# Surrogate-model predictions for materials that may not exist

With ML-HSE, we obtain for Ag3BS3 in R3c a predicted band gap of 1.98 eV. Calculations on SnGe2Si in I-42d with an ML model of an optimally tuned hybrid with spin-orbit coupling yield a predicted band gap of 0.81 eV. Calculations on KNb3O7(O2) in C2/m with ML-HSE yield a predicted band gap of 3.34 eV. With ML-DD-RSH-CAM with spin-orbit coupling, we obtain for Rh2Ge4O11 in P-1 a predicted band gap of 4.36 eV. Calculations on BaAlSiN3 in P21 with ML-HSE06+D3 yield a predicted band gap of 4.05 eV. Calculations on Ca3BN3 in P212121 with ML-HSE yield a predicted band gap of 2.64 eV. With ML-HSE, we obtain for Rb3PdRh3O8 in R-3m a predicted band gap of 2.34 eV. With ML-HSE, we obtain for Cs3RbNp2Ta6O24 in P21 a predicted band gap of 2.66 eV.